Approximate values from a learned model for real and hypothetical materials

At the ML-r²SCAN level, amorphous Si58Ca19Ge16Mo7 oxide (remark: a learned potential made the glass) shows a static dielectric constant of 6.4.
At the ML-r²SCAN level, amorphous Al85Si9Ti6 oxynitride with 49% N (remark: a learned potential made the glass) shows a static dielectric constant of 10.
According to ML-r²SCAN, amorphous hafnium niobium bismuth oxide (Nb/(Hf+Nb+Bi) = 0.32, Bi/(Hf+Nb+Bi) = 0.18) (remark: a learned potential made the glass) has a static dielectric constant of 22.
At the ML-r²SCAN level, amorphous silicon hafnium aluminum oxide (Hf/(Si+Hf+Al) = 0.36, Al/(Si+Hf+Al) = 0.09) (remark: a learned potential made the glass) shows a static dielectric constant of 8.
At the ML-r²SCAN level, amorphous silicon yttrium aluminum oxide (Y/(Si+Y+Al) = 0.31, Al/(Si+Y+Al) = 0.1) (remark: a learned potential made the glass) shows a static dielectric constant of 8.
At the ML-r²SCAN level, amorphous La50Al30Hf20 oxide (remark: a learned potential made the glass) shows a static dielectric constant of 19.
At the ML-r²SCAN level, a-GeAlON (32.6 at.% Ge, 9.2 at.% Al, 16.9 at.% O and 41.4 at.% N) (remark: a learned potential made the glass) shows a static dielectric constant of 10.
At the ML-r²SCAN level, amorphous silicon boron aluminum oxide (B/(Si+B+Al) = 0.41, Al/(Si+B+Al) = 0.05) (remark: a learned potential made the glass) shows a static dielectric constant of 3.7.